Estimated by a model fitted to DFT

ML-estimated r2SCAN+rVV10 run on film of cubic MgPd (100) on trigonal Co2AlSi2 (11-20) finished: W_sep = 3.15 J m-2
ML-estimated r2SCAN+rVV10 run on film of antifluorite Rh2P (100) on cubic CoAl2O4 (100) (remark: this method failed a lab check: work of separation) finished: W_sep = 2.15 J m-2
ML-estimated r2SCAN+rVV10 run on film of cubic LaH2 (111) on orthorhombic Cs2P3 (111) (remark: this method failed a lab check: work of separation) finished: W_sep = 0.62 J m-2
ML-estimated r2SCAN+rVV10 run on Fm-3m Cu(110) on Pnma Ca2SiO4(010) (remark: this method failed a lab check: work of separation) finished: W_sep = 1.14 J m-2
ML-estimated r2SCAN+rVV10 run on cubic perovskite-structured SrMoO3 (110) with an Os (0001) overlayer (remark: this method has passed no lab check, and failed one on pairs that react) finished: W_sep = 2.32 J m-2
ML-estimated r2SCAN+rVV10 run on film of tetragonal Y2BiO2 (001) on orthorhombic ZrPtGe (001) finished: W_sep = 2.59 J m-2
ML-estimated r2SCAN+rVV10 run on film of ζ-Fe2N-type W2C (010) on low-BaSi2O5 (100) (remark: this method failed a lab check: work of separation) finished: W_sep = 0.65 J m-2
ML-estimated r2SCAN+rVV10 run on film of hexagonal Ti (0001) on FeSi-type PdGa (100) finished: W_sep = 3.62 J m-2
ML-estimated r2SCAN+rVV10 run on CuAl2-structured W2B (101) with an Ir (001) overlayer (remark: this method has passed no lab check, and failed one on pairs that react) finished: W_sep = 6.38 J m-2
ML-estimated r2SCAN+rVV10 run on Pm-3m LaZn(100) on Pnma NaMgF3(010) (remark: this method failed a lab check: work of separation) finished: W_sep = 1.02 J m-2
ML-estimated r2SCAN+rVV10 run on film of body-centered cubic W (110) on rhombohedral Y2C (10-14) finished: W_sep = 2.93 J m-2
ML-estimated r2SCAN+rVV10 run on film of rutile-type RuO2 (100) on rhombohedral RbLaSe2 (0001) (remark: this method failed a lab check: work of separation) finished: W_sep = 0.42 J m-2
ML-estimated r2SCAN+rVV10 run on Pnma ZrPtGe(001) on Pm-3m TmIn3(100) finished: W_sep = 2.84 J m-2
ML-estimated r2SCAN+rVV10 run on I4/mmm TiAl3(001) on Pm-3m RuAl(100) finished: W_sep = 5.69 J m-2
ML-estimated r2SCAN+rVV10 run on film of B2 NdCd (111) on cubic LuPd (110) finished: W_sep = 2.05 J m-2
ML-estimated r2SCAN+rVV10 run on film of C11b TaNi2 (001) on cubic PbS (100) (remark: this method failed a lab check: work of separation) finished: W_sep = 2.18 J m-2